Machine-learning estimates, not calculations

- antifluorite Na2O(111) on a zircon-type HfSiO4(100) substrate: ML-r2SCAN+rVV10 work of separation 0.55 J/m²
- cubic LaPd3(100) on a cubic FeCo(110) substrate: ML-r2SCAN+rVV10 work of separation 3.09 J/m²
- β-Co(100) on an antifluorite Ir2P(100) substrate: ML-r2SCAN+rVV10 work of separation 4.79 J/m²
- orthorhombic PdSi(111) on a body-centered cubic Nb(100) substrate: ML-r2SCAN+rVV10 work of separation 4.5 J/m²
- WC-type ZrTe(10-10) on an orthorhombic BaCO3(101) substrate: ML-r2SCAN+rVV10 (remark: this method failed a lab check: work of separation) work of separation 0.28 J/m²
- R-3m LiPb(11-20) on I4/mmm TiAl3(101): ML-r2SCAN+rVV10 work of separation 1.68 J/m²
- Zn(0001) on RuO2(110) (rutile structure): ML-r2SCAN+rVV10 (remark: this method has passed no lab check, and failed one on pairs that react) work of separation 1.6 J/m²
- K(110) on Ti-terminated PbTiO3(100): ML-r2SCAN+rVV10 (remark: this method failed a lab check: a work of adhesion's change between two substrates) work of separation 1.08 J/m²
- TiAl(101) on Ti-terminated PbTiO3(100): ML-r2SCAN+rVV10 (remark: this method failed a lab check: a work of adhesion's change between two substrates) work of separation 2.16 J/m²
- pyrochlore Bi2Ir2O7(100) on an orthorhombic TlF3(101) substrate: ML-r2SCAN+rVV10 (remark: this method failed a lab check: work of separation) work of separation 1.88 J/m²
- Cu3Au(111) on Li2SiO3(100) (lithium metasilicate structure): ML-r2SCAN+rVV10 (remark: this method failed a lab check: a work of adhesion's change between two substrates) work of separation 0.56 J/m²
- tetragonal Sn(100) on a cubic ZrN(100) substrate: ML-r2SCAN+rVV10 work of separation 1.42 J/m²
- Mo(110) on MoSi-terminated Mo3Si(001): ML-r2SCAN+rVV10 (remark: this method has passed no lab check, and failed one on pairs that react) work of separation 4.85 J/m²
- Fm-3m ZrN(100) on I4/mmm Ba2ZnN2(101): ML-r2SCAN+rVV10 (remark: this method failed a lab check: work of separation) work of separation 1.12 J/m²
- face-centered cubic Rh(111) on a trigonal CdAs2O6(10-11) substrate: ML-r2SCAN+rVV10 (remark: this method failed a lab check: work of separation) work of separation 1.57 J/m²
- face-centered cubic Pd(111) on an orthorhombic Al4CO4(010) substrate: ML-r2SCAN+rVV10 (remark: this method failed a lab check: work of separation) work of separation 1.58 J/m²